# A fitted model's guesses

Q: What does ML-r2SCAN give for a film of HfRh on GaAs (001)?
A: The interface energy is 0.53 J m-2.

Task: estimate the ML-r2SCAN+U result for Sr2ScWO6 [No. 148].
Answer: rigidity modulus 71 GPa

Q: What does ML-r2SCAN+rVV10 with HSE06 band edges give for a rock-salt NbN (100) contact to t-HfO2 (001) (remark: this method failed a lab check)?
A: The Schottky barrier to the conduction band is 1.47 eV.

Q: What does ML-r2SCAN give for Sc2Co6CuPdPt3 [No. 35]?
A: The rigidity modulus is 67 GPa.

Task: estimate the ML-r2SCAN result for the (001) face of AuInO2F2 [No. 10].
Answer: surface energy γ 0.34 J m-2

Q: What does ML-r2SCAN give for the (010) face of UAl3InO9 [No. 8]?
A: The surface energy γ is 1.40 J m-2.

Task: estimate the ML-r2SCAN result for Na2PoTe3 [C2/m].
Answer: rigidity modulus 14.3 GPa

Q: What does an ML model of an optimally tuned hybrid with spin-orbit coupling give for Be2CdO3 [No. 164]?
A: The predicted electronic band gap is 4.52 eV.

Task: estimate the ML-r2SCAN with HSE06's shift result for amorphous bismuth tellurium oxide (Bi0.68Te0.32O1.66) (remark: a learned potential made the glass; this method failed a lab check).
Answer: predicted band gap energy by the Tauc method 3.34 eV

Q: What does ML-r2SCAN give for NiSeO3 [No. 62]?
A: The rigidity modulus is 66 GPa.

Task: estimate the ML-r2SCAN result for InFeTh3 [No. 11].
Answer: incompressibility 63 GPa

Task: estimate the ML-r2SCAN+rVV10 with HSE06 band edges result for an orthorhombic NiSi (111) contact to cubic BaF2 (111) (remark: this method failed a lab check).
Answer: Schottky barrier to the conduction band 2.88 eV

Task: estimate the ML-r2SCAN with HSE06 band edges result for a film of CuTe on Ge (110) (remark: this method failed a lab check).
Answer: Schottky barrier to the conduction band 0.54 eV

Task: estimate the ML-r2SCAN+rVV10 result for a-Se-Si-As (25 at.% Si and 18 at.% As, balance Se) (remark: a learned potential made the glass).
Answer: Young modulus 14.1 GPa

Task: estimate the ML-r2SCAN+rVV10 result for tetragonal CuAl2 (110) on tetragonal PbTiO3 (100) (remark: this method failed a lab check).
Answer: work of interfacial separation 1.60 J m-2

Q: What does ML-r2SCAN+rVV10 give for Ru(OH)N [Cmc21] (temperature: 300)?
A: The Tr(κ_L)/3 of the isotopically pure material at room temperature (BTE, r2SCAN functional) is 58 W/m-K.

Q: What does ML-r2SCAN give for a Pb3Nb gate on amorphous SiO2 (remark: a learned potential made the glass; this method failed a lab check)?
A: The gate electrode EWF is 3.99 eV.

Q: What does ML-r2SCAN give for amorphous Mg48Sc39Si13 oxide (remark: a learned potential made the glass)?
A: The formation energy per atom is -3.19 eV atom⁻¹.

Q: What does ML-r2SCAN give for MgPtTeO6 [No. 182]?
A: The E_f is -1.37 eV atom⁻¹.

Q: What does ML-r2SCAN+rVV10 with HSE06 band edges give for a tetragonal MnPd (001) contact to B3 AlSb (111)B (remark: this method failed a lab check)?
A: The Schottky barrier to the conduction band is 1.08 eV.

Q: What does ML-r2SCAN+rVV10 give for Sc8Te [No. 139]?
A: The rigidity modulus is 31.4 GPa.

Q: What does ML-r2SCAN+rVV10 give for R-3c Ti2O3(11-20) on 6H SiC(10-10) (remark: this method failed a lab check)?
A: The work of interfacial separation is 2.72 J m-2.

Task: estimate the ML-HSE06 result for the (110) face of Ba3La2Bi4W2O18 [No. 14] (from the bulk band edges).
Answer: VBM depth below vacuum 5.32 eV

Task: estimate the ML-HSE06 result for ordered MgZnNI0.5Br0.5 [No. 61].
Answer: predicted electronic band gap 3.33 eV

Task: estimate the ML-r2SCAN result for the (101) face of ZrCoSb2 [No. 129].
Answer: work function Φ 4.63 eV

Task: estimate the ML-r2SCAN with HSE06 band edges result for a film of NiAs on InGaAs2 (110) (remark: this method failed a lab check).
Answer: Schottky barrier to the conduction band -0.02 eV

Task: estimate the ML-r2SCAN with HSE06 band edges result for a film of LaS on AlN (000-1) (remark: this method failed a lab check).
Answer: Schottky barrier to the conduction band 2.81 eV

Task: estimate the ML-HSE06 result for TbHoIn2O6 [P-3c1].
Answer: clamped-ion dielectric permittivity ε(∞) 3.91

Q: What does ML-r2SCAN give for the (010) surface of SrAuAl2 [Cmcm]?
A: The work function Φ is 2.21 eV.

Task: estimate the ML-r2SCAN result for amorphous Ta77Co11W12 (remark: a learned potential made the glass).
Answer: mass per unit volume 15.94 g cm⁻³

Task: estimate the ML-r2SCAN result for BaBi(MoO3)2Cl [Cmc21].
Answer: clamped-ion dielectric permittivity ε(∞) 5.85

Q: What does ML-r2SCAN give for a neutral silicon vacancy in NiPd2GaSi2 [No. 26] (Si-rich conditions)?
A: The formation enthalpy is 0.96 eV.